crystal; functional; remark; work of adhesion (W_ad) [J/m^2]
bilayer ZnS; ML-r2SCAN+rVV10; this method failed a lab check; 0.36
bilayer V2AgS4; ML-r2SCAN+rVV10; this method failed a lab check; 0.44
bilayer BeCdAsBr; ML-r2SCAN+rVV10; this method failed a lab check; 0.28
bilayer NiB2Se4; ML-r2SCAN+rVV10; this method failed a lab check; 0.32
bilayer InHCl; ML-r2SCAN+rVV10; this method failed a lab check; 0.21
bilayer CuInP2Se6; ML-r2SCAN+rVV10; this method failed a lab check; 0.28
bilayer Nb3WSe8; ML-r2SCAN+rVV10; this method failed a lab check; 0.37
bilayer SbPO3; ML-r2SCAN+rVV10; this method failed a lab check; 0.32
bilayer V3TeI7; ML-r2SCAN+rVV10; this method failed a lab check; 0.23
bilayer HfNF; ML-r2SCAN+rVV10; this method failed a lab check; 0.40
bilayer V2NiSe4; ML-r2SCAN+rVV10; this method failed a lab check; 0.38
bilayer LaBr3; ML-r2SCAN+rVV10; this method failed a lab check; 0.29
bilayer ZrTeSe4; ML-r2SCAN+rVV10; this method failed a lab check; 0.27
bilayer FrRe2O4F7; ML-r2SCAN+rVV10; this method failed a lab check; 0.29
bilayer NbPdTe5; ML-r2SCAN+rVV10; this method failed a lab check; 0.36
bilayer KGe2H3O3; ML-r2SCAN+rVV10; this method failed a lab check; 0.26
bilayer LiReO2F4; ML-r2SCAN+rVV10; this method failed a lab check; 0.30
bilayer Nb2PdTe6; ML-r2SCAN+rVV10; this method failed a lab check; 0.36
bilayer AgBiP2Se6; ML-r2SCAN+rVV10; this method failed a lab check; 0.26
bilayer InPS4; ML-r2SCAN+rVV10; this method failed a lab check; 0.24
bilayer SbAsO4; ML-r2SCAN+rVV10; this method failed a lab check; 0.44
bilayer CoNiSe4; ML-r2SCAN+rVV10; this method failed a lab check; 0.69
bilayer SnPS3; ML-r2SCAN+rVV10; this method failed a lab check; 0.24
bilayer HfTe; ML-r2SCAN+rVV10; this method failed a lab check; 0.51
bilayer VBr2; ML-r2SCAN+rVV10; this method failed a lab check; 0.21
bilayer MnBi2Te4; ML-r2SCAN+rVV10; this method failed a lab check; 0.30
bilayer V2CS2; ML-r2SCAN+rVV10; this method failed a lab check; 0.40
bilayer Sb2SSe2; ML-r2SCAN+rVV10; this method failed a lab check; 0.30
bilayer HfTe3; ML-r2SCAN+rVV10; this method failed a lab check; 0.38
bilayer NbRuTe4; ML-r2SCAN+rVV10; this method failed a lab check; 0.37
bilayer SbBr3; ML-r2SCAN+rVV10; this method failed a lab check; 0.19
bilayer CuSe2Cl; ML-r2SCAN+rVV10; this method failed a lab check; 0.28